Estimated by a model fitted to DFT

[ML-estimated HSE06] β-Si3N4, C on N's site next to S on N's site: binding energy, neutral complex from neutral partners = 3.38 eV
[estimated HSE06] beta-Ga2O3 (C2/m), Hf substituting for Ga paired with a N interstitial: binding energy (positive if they attract) (between neutral defects) = 2.31 eV
[estimated HSE06] 4H-SiC, F at an interstitial site and Lu substituting for C side by side: reaction energy gain for Lu_C(+1) + F_i(-1) → Lu_C–F_i(0) = 1.9 eV
[ML-estimated HSE06] alpha-Al₂O₃, complex of vanadium in an interstitial position and Ga incorporated on the Al sublattice (remark: shallow levels aren't counted): transition level above valence band (+2/+1) = 4.08 eV
[ML-estimated r2SCAN] ZrO2 (P42/nmc), -1 state of As on interstitial sites, tetragonal: diffusion barrier = 0.92 eV
[ML-HSE06] germanium, complex of Si at a Ge site and an extra, interstitial Fe atom: neutral binding energy = 0.09 eV
[ML-estimated HSE06] Hf0.5Zr0.5O2 in hafnia's polar orthorhombic form, with Hf and Zr in alternate (001) planes, Al_Hf-W_Hf complex: fixed-charge binding energy for Al_Hf(+1) + W_Hf(+2) → Al_Hf–W_Hf(+3) = 0.12 eV
[ML-estimated HSE06] wurtzite BeO (P63mc), Ga at a Be site next to a vacant O site: pair binding energy at total charge +1 = 2.3 eV